Approximate values from a learned model for real and hypothetical materials (not first-principles results)

ordered Ba0.5Ca3.5Al6O12Se(11-20) surface (space group R3m)
functional: ML-DFT-r2SCAN
ionization energy: 4.22 eV

amorphous Hf83W11Ag6 oxide
functional: ML-r²SCAN+rVV10
remark: a learned potential made the glass
density: 8.94 g/cm³